LaCo6Al5 (Fddd) by ML-r2SCAN -> interband imaginary permittivity ε″ at 5 eV 8.39
CoMnCaAs2 (I-4m2, #119) by ML-r2SCAN -> interband imaginary permittivity ε″ at 5 eV 8.20
Al4Co3Li2 (P6/mmm, #191) by ML-r2SCAN -> interband imaginary permittivity ε″ at 5 eV 7.57
Pd2IrNb2 (Immm, #71) by ML-r2SCAN -> interband imaginary permittivity ε″ at 5 eV 11.9